Machine-learning estimates, not calculations

We ran ML-r²SCAN+rVV10 on F-43m AlSb(110) on Fm-3m Cs2ZrCl6(110) and found that its work of interfacial separation is 0.19 J/m2. When Fm-3m HoS(100) on Pm-3m HfRu(111) is calculated with ML-r²SCAN+rVV10, the work of interfacial separation is 2.59 J/m2. When face-centered cubic Au(111) on CaF2-type NiSi2(110) is calculated with ML-r²SCAN+rVV10, the work of interfacial separation is 2.27 J/m2. When Sr(111)/Sr-ended cubic perovskite-type SrVO3(001) is calculated with ML-r²SCAN+rVV10 (remark: this method has passed no lab check, and failed one on pairs that react), the work of separation (WoS) is 0.84 J/m2. When P63/mmc Ti2GaC(0001) on Pmmn Ag3Sn(100) is calculated with ML-r²SCAN+rVV10, the work of interfacial separation is 3.59 J/m2. We ran ML-r²SCAN+rVV10 on body-centered cubic V(100) on cubic Fe(110) and found that its work of interfacial separation is 4.77 J/m2. We ran ML-r²SCAN+rVV10 on hexagonal MoP(0001) on monoclinic TaSb2(10-1) and found that its work of interfacial separation is 2.74 J/m2. We ran ML-r²SCAN+rVV10 on P4/mmm MnAl(001) on Cmcm ScGe(001) and found that its work of interfacial separation is 2.64 J/m2. When cubic Fe4N(111) on tetragonal Zr2Ni(110) is calculated with ML-r²SCAN+rVV10, the work of interfacial separation is 4.57 J/m2. We ran ML-r²SCAN+rVV10 on body-centered cubic Ta(100) on orthorhombic V2B3(010) and found that its work of interfacial separation is 4.91 J/m2. We ran ML-r²SCAN+rVV10 on MgCu2-type YNi2(111) on cubic La(111) and found that its work of interfacial separation is 2.47 J/m2. We ran ML-r²SCAN+rVV10 on monoclinic CuAl(001) on cubic YB6(110) and found that its work of interfacial separation is 2.77 J/m2.